Estimated by a model fitted to DFT

With surrogate r2SCAN+rVV10, we obtain for CdBr2(0001) [4H polytype] on CaMg2N2(10-11) an interface separation energy of 0.3 J/m2.

Calculations on CoSi2(111) on ThRh3(111) with surrogate r2SCAN+rVV10 yield an interface separation energy of 3.7 J/m2.

Calculations on I4/mmm BaO2(110) on Pmc21 AlInN2(110) [wurtzite (10-10)] with surrogate r2SCAN+rVV10 yield an interface separation energy of 1 J/m2.

With surrogate r2SCAN+rVV10, we obtain for Fd-3m SrPd2(111) on Pm-3m ScPt3(100) an interface separation energy of 2.7 J/m2.